Task: estimate the ML-DD-RSH-CAM result for Sb vacancy in Ga8BiSb7 in F-43m (remark: further charges may be stable).
Answer: transition level above valence band (+1/0) 0.4 eV

Task: estimate the ML-r2SCAN with HSE06 band edges result for I vacancy in DyBi2O4I in P4/mmm (remark: further charges may be stable; 4f levels left out).
Answer: transition level above valence band (+1/0) 2.1 eV